compound	space group	case	functional	remark	result
HfRhZnAl	F-43m	-	ML-r²SCAN	-	bulk elastic modulus 162 GPa
non-crystalline Zr–Ti–O (31 at.% Zr, 2.3 at.% Ti and 66.7 at.% O)	-	-	ML-r2SCAN+rVV10	a learned potential made the glass	energy of formation from the elements -3.65 eV per atom
tetragonal BaTe$_{2}$(100) with a monoclinic NbSe$_{3}$(001) overlayer	-	-	ML-r2SCAN+rVV10 with HSE06 band edges	this method failed a lab check	Schottky barrier height for electrons 1.02 eV
Ru3Ir	P63/mmc	(10-11) surface	ML-GGA-PBEsol	-	WF 4.85 eV
CuBi2	Cm	-	ML-r2SCAN+rVV10	-	formation energy per atom 0.13 eV per atom
CsSbO2	Cmmm	-	ML-r2SCAN+U	-	elastic shear modulus 12.2 GPa
non-crystalline Si–Sr–O (29.3 at.% Si, 6 at.% Sr and 64.7 at.% O)	-	-	ML-r²SCAN	a learned potential made the glass	form. energy -2.99 eV per atom
Ba2SrLuNbSe6O2	P1	-	ML-r2SCAN+U	-	electron effective mass m* 1.02 m₀
rhombohedral LaSb$_{5}$O$_{12}$(10$\bar{1}$4)/cubic K$_{3}$OI(110) heterointerface	-	-	ML-r2SCAN+rVV10 with HSE06 band edges	-	VBO (LaSb$_{5}$O$_{12}$ − K$_{3}$OI) -2.44 eV
RhIrBr6	C2	-	ML-HSE	-	estimated energy gap 2.41 eV
YPO$_{4}$	Cmcm	-	ML-r²SCAN	-	elastic shear modulus 47.2 GPa
AlP(001) covered by TiAl$_{3}$	-	-	ML-r²SCAN	-	γ$_{int}$ 1.10 J m-2
non-crystalline Al–B–Nb–O (13.7 at.% Al, 12.2 at.% B, 10.1 at.% Nb and 64 at.% O)	-	-	ML-r2SCAN+rVV10	a learned potential made the glass	elastic modulus (E) 79 GPa
amorphous Fe57P19Si11Cr13	-	-	ML-r²SCAN	a learned potential made the glass	energy of formation from the elements -0.11 eV per atom
ZnAl$_{2}$GeN$_{4}$	Pmc2$_{1}$	-	ML-HSE	-	estimated energy gap 4.24 eV
Ru$_{2}$CuSn(10$\bar{1}$0) slab	P$\bar{3}$1m	-	ML-RPBE	-	RPBE adsorption energy of CO -1.76 eV
non-crystalline GeAsSbSe (atomic ratio Ge:As:Sb:Se = 36:25:15:24)	-	-	ML-r2SCAN+rVV10	a learned potential made the glass	elastic modulus (E) 36.9 GPa
NaGeSiN$_{3}$	Cc	-	ML-r2SCAN+rVV10	-	m$_{h}$ 1.87 m₀
ZnAs2	P43212	Si on As's site, in the growth that favours it most	ML-r2SCAN with HSE06 band edges	further charges may be stable	formation energy with the Fermi level at midgap 1.07 eV
cubic CdS(111)A/cubic Si(110) heterointerface	-	-	ML-r2SCAN+rVV10 with HSE06 band edges	-	VBO (CdS − Si) -1.31 eV
Cd$_{4}$Te$_{3}$Se	Pmm2	neutral vacancy on the selenium sublattice (VSe), μ_Se at the Se-rich limit	ML-r²SCAN	-	defect formation enthalpy ΔH$_{f}$ 2.94 eV
CuCrTeO$_{6}$	P$\bar{3}$1c	neutral vacancy on the oxygen sublattice (VO), μ_O at the O-rich limit	ML-r2SCAN+U	-	defect formation enthalpy ΔH$_{f}$ 1.73 eV
non-crystalline Si–P–B–O (29.7 at.% Si, 2.64 at.% P, 0.66 at.% B and 67 at.% O)	-	-	ML-r²SCAN	a learned potential made the glass	ε(0) 3.83
Mn3ZrS5	Pmmm	-	ML-r2SCAN+rVV10	-	plasma energy ħω_p 1.27 eV